Estimates for ideal, clean interfaces

Crystal  Method  Remark  Work of separation [J/m²]
Pm-3m LaMg(100) on Cmcm NiB(010)  ML-r2SCAN+rVV10  -  2.6
F-43m AlAs(110) on Ia-3 La2O3(110)  ML-r2SCAN+rVV10  -  1.9
TlAgTe (001) covered by Ni$_3$Ge (111)  ML-r2SCAN+rVV10  this method failed a lab check: work of separation  1.7
tetragonal BaTiO$_3$ (100) covered by Ca$_4$As$_2$O (001)  ML-r2SCAN+rVV10  -  1.4
Sc$_3$InN (100) covered by ErMg (110)  ML-r2SCAN+rVV10  -  2.2
GaSe (0001) [P6$_3$/mmc] covered by Sr (0001)  ML-r2SCAN+rVV10  this method failed a lab check: work of separation  0.8
interface between Al (001) and ZrSi (210)  ML-r2SCAN+rVV10  this method has passed no lab check, and failed one on pairs that react  2.3
I4/mcm Hf2Ge(112) on I4/mmm NbPd3(112)  ML-r2SCAN+rVV10  -  4